However they are worded, all statements below give machine-learned estimates of the named method's results, not calculations or measurements. Some random noise has been added.

Note on Cr(110) on rhombohedral oxyfluoride-type YOF(0001) with B at 13.1 atoms per nm² between them (remark: not checked against measurements): work of separation with ML-r2SCAN is 0.2 J/m².
The film-substrate work of separation (including relaxation, with the impurity remaining on the surface where it is more stable) obtained with ML-r2SCAN+rVV10 for an overlayer of Au(001) on rutile-type GeO2(100) with F impurities at 6.6e14 cm⁻² at the buried interface (remark: this method failed a lab check: a work of adhesion's change between two substrates) is 1.71 J/m2.
The ML-r2SCAN data give the relaxed adhesion energy (work per area to split the interface, minimized over which surface keeps the impurity) for Pt(111)/Al2SiO5(001) (andalusite structure) with 0.94 ML of Ti between film and substrate (remark: not checked against measurements) as about 1.2 J/m2.
In ML-r2SCAN, the separation energy per unit area (after relaxation, impurity kept on the side that minimizes the energy) associated with the Sn(100)/α-cristobalite-type SiO2(111) interface after the addition of an amount of Cl equivalent to 0.33 ML (remark: not checked against measurements) is about 0.22 J/m².
For the relaxed work of separation (impurity left on the energetically preferred surface) of a layer of Ir(111) on a substrate of Na2O(111) (antifluorite structure) with 0.11 ML of N sandwiched between them (remark: not checked against measurements), ML-r2SCAN yields 0.75 J/m2.
For the interfacial work of separation for the Nb(110)/BaF2(110) (fluorite structure) interface after the addition of 9.7 B atoms per square nanometre (remark: this method failed a lab check: a work of adhesion's change between two substrates), the ML-r2SCAN+rVV10 value is about 0.7 J/m².
In the case of a film of Sn(100) on ruthenium diboride-type RuB2(210) with F at 12.8 atoms per nm² at the interface (remark: this method has passed no lab check, and failed one on pairs that react), the work of separation from ML-r2SCAN+rVV10 is 0.9 J/m².
With the ML-r2SCAN+rVV10 functional, the relaxed separation energy per unit area for the Au(111)/rock salt-type TiN(110) interface after the addition of O at an areal density of 10.6 nm^-2 (remark: this method has passed no lab check, and failed one on pairs that react) works out to 0.48 J/m².
